Estimates for ideal, clean interfaces

According to surrogate r²SCAN+rVV10, YbIn(110) deposited on IrO2(110) has a work of separation W_sep of 3.45 J m-2. According to surrogate r²SCAN+rVV10, Th2N2Te(102) deposited on Pr2O2S(01-11) has a work of separation W_sep of 0.94 J m-2.